Machine-learning estimates, not calculations

According to surrogate DFT-HSE06, Mo on Ga's site next to Ti on Ga's site in beta-Ga2O3 in C2/m has a complex binding energy (Fermi level at the host's own trapped hole's level, positive means attraction) of -1 eV.

According to ML-DFT-HSE06, B on C's site next to interstitial Cl in C in Fd-3m has a complex binding energy (neutral pair from neutral constituents, positive means attraction) of 4.89 eV.

At the ML-DFT-HSE06 level, Nb(Hf)-Lu(Hf) in hafnium oxide in Pca21, No. 29 shows a complex binding energy ((Lu(Hf)–Nb(Hf))⁺ formed from Lu(Hf)⁰ + Nb(Hf)⁺, positive means attraction) of 0.13 eV.

According to ML-estimated DFT-HSE06, Li(i)-H(i) in beta-silicon nitride has a complex binding energy ((H(i)–Li(i))²⁻ formed from H(i)⁻ + Li(i)⁻, positive means attraction) of -0.01 eV.